Machine-learning estimates, not calculations

Crystal, Method, Interface separation energy [J/m2]
I4/mmm TiAl3(112) on P-6m2 MoC(11-20), estimated r²SCAN+rVV10, 4.3
L10 NbIr(100)/Heusler Co₂FeSi(111) junction, estimated r²SCAN+rVV10, 4.9
Pm-3m NbIr3(110) on Cmcm TiSi2(010), estimated r²SCAN+rVV10, 5
Fm-3m Co2FeAl(110) on Pm-3m Ti3AlN(110), estimated r²SCAN+rVV10, 4.6